Surrogate-model predictions

ML-estimated HSE06 gives Sn substituting for Si and the V_Si defect on neighbouring sites in α-quartz SiO2 (P3221) a complex binding energy for total charge 0 of 1.53 eV.

ML-predicted HSE06 gives a complex of Zr substituting for Al and one O atom in an interstitial position at nearest-neighbour separation in wurtzite AlN an equilibrium binding energy at the conduction band's bottom of 0.7 eV.

estimated HSE06 predicts that the nearest-neighbour pair of a single Mg atom replacing Hf and the O interstitial in monoclinic HfO2 (P21/c) has a neutral complex dissociation energy of 1.41 eV.

ML-predicted HSE06 predicts that a vacancy left by a missing Zn atom with Zr at a site normally held by Zn as its nearest neighbour in zinc-blende ZnS (F-43m) has an energy released by the reaction Zr_Zn(0) + v_Zn(-2) → Zr_Zn–v_Zn(-2) of 0.34 eV.